Values estimated by a neural network for known or invented materials (not simulated directly).

Compound & Symmetry & System & Theory & Remark & Result \\
\hline
ZnZrV2O8 & P-3m1 & - & ML-DFT (r2SCAN) & - & bulk modulus of elasticity 107 GPa \\
Pd2AuZn3 & Fmmm & - & ML-DFT (r2SCAN) & - & lowest plasma frequency ω$_{p}$ 6.33 eV \\
Be$_{3}$Cu$_{2}$Ni$_{2}$Si & Pn$\bar{3}$m & - & ML-DFT (r2SCAN) & - & C$_{44}$ 128.2 GPa \\
AuGaNiIn & Pmmm & - & ML-DFT (r2SCAN) & - & DOS at E$_{F}$ with SOC 0.357 per eV per atom \\
Pd$_{2}$Sn$_{8}$Sc$_{3}$Mg$_{3}$La$_{4}$ & C2/m & - & ML-DFT (r2SCAN) & - & ρλ product along the least favorable axis 70 ×10⁻¹⁶ Ω m² \\
glassy Zn$_{22.7}$Ga$_{11.6}$Al$_{10.2}$O$_{55.5}$ & - & - & ML-r2SCAN+rVV10 & a learned potential made the glass & average bond length 1.910 angstrom \\
Sn$_{2}$Ni$_{2}$BaO$_{7}$ & C2/c & - & ML-r2SCAN+U & - & predicted bandgap volume deformation potential α$_{V}$ -5.23 eV \\
AgScSnCl6 & P312 & - & ML-r2SCAN+rVV10 shifted to the HSE06 gap & - & optical birefringence (λ → ∞) 0.048 \\
Zn$_{4}$LaSr$_{7}$B$_{12}$ & R3m & - & ML-DFT (r2SCAN) & - & C$_{13}$ 17 GPa \\
Sr$_{8}$As$_{2}$S$_{5}$ & I4/mmm & - & ML-DFT (r2SCAN) & - & volume 29.8 A^3/atom \\
P-62m Pd2Si(11-21) on Im-3m W(110) & - & - & ML-r2SCAN+rVV10 & - & minimum distance across the interface d$_{min}$ 2.49 angstrom \\
BaB$_{4}$O$_{6}$F$_{2}$ & P$\bar{1}$ & - & ML-DFT (r2SCAN) & - & binding energy of the electron polaron 198 meV \\
FeNiCe$_{2}$O$_{6}$ & C2/m & - & ML-r2SCAN+U & - & bulk modulus of elasticity 173 GPa \\
AgFe$_{2}$Ta & P4/mmm & - & ML-DFT (r2SCAN) & - & cohesion energy 4.78 eV/atom \\
PbTl$_{4}$S$_{4}$ & P2$_{1}$/c & - & ML-r2SCAN+rVV10 shifted to the HSE06 gap & - & photon energy hν at the 1 per micron onset of direct absorption 1.74 eV \\
clathrate-I Au$_{3}$Ba$_{4}$Ge$_{20}$ & - & - & ML-DFT (r2SCAN) & - & F$_{vib}$ including zero-point energy at 600 K -196 meV per atom \\
C$_{14}$H$_{18}$Cl$_{2}$N$_{6}$O$_{6}$ & P$\bar{1}$ & - & ML-r2SCAN+SOC & - & spin-splitting parameter α of the conduction band 0.0000 eV Å \\
Li7PS2 & R-3 & - & ML-DFT (r2SCAN) & - & F$_{vib}$ including zero-point energy at 1000 K -238 meV per atom \\
Re$_{3}$WO & P$\bar{3}$m1 & - & ML-DFT (r2SCAN) & - & S-wave velocity V$_{S}$ 2.67 km/s \\
Ag2 As4 Nd1 Pt10 Rh1 & #59 & - & ML-DFT (r2SCAN) & - & volume 16.8 A^3/atom \\
Bi$_{3}$Sr & Cmcm & - & ML-r2SCAN+rVV10 & - & percentage of solar radiation absorbed by an opaque slab 29.6 % \\
Ag5ZnSc6 & C2/m & - & ML-DFT (r2SCAN) & - & optical dielectric constant (imaginary part, 633 nm) 8.8 \\
Zn$_{4}$SrRh$_{3}$ & I4/mmm & - & ML-DFT (r2SCAN) & - & bulk modulus of elasticity 101 GPa \\
Bi$_{2}$Sn$_{2}$Zr$_{5}$ & Cmce & - & ML-DFT (r2SCAN) & - & reflectance trough wavelength 480 nm \\
PtSn$_{2}$Ga$_{2}$Al$_{7}$La$_{15}$ & P$\bar{4}$2m & - & ML-DFT (r2SCAN) & - & absorption cross section per unit volume of a small sphere in water from 700 to 1350 nm 4.71 μm²/μm³ \\
AuYSrSe$_{3}$ & Cmcm & - & ML-DFT (r2SCAN) & - & volume 25.5 A^3/atom \\
Pt$_{3}$Co$_{8}$ & C2/m & - & ML-DFT (r2SCAN) & - & lowest-energy plasmon 18.4 eV \\
YFe6Ge4 & R-3m & neutral Y vacancy, Y-rich & ML-DFT (r2SCAN) & - & change in net magnetic moment 0.02 μB \\
MgZnMnF6 & P-31c & - & ML-r2SCAN+U shifted to the HSE06 gap & - & optical birefringence (λ → ∞) 0.0108 \\
IrYB$_{4}$ & Cmmm & - & ML-DFT (r2SCAN) & - & interband ε$_{2}$ at 0.75 eV 17.1 \\
Fd-3m Mg2GeO4(110) on P63/mmc GaS(0001) & - & - & ML-r2SCAN+rVV10 & - & interfacial dipole 0.24 eV \\
Tl3Ta4O12 & Im-3 & - & ML-DFT (r2SCAN) & - & Poisson's ratio 0.284 \\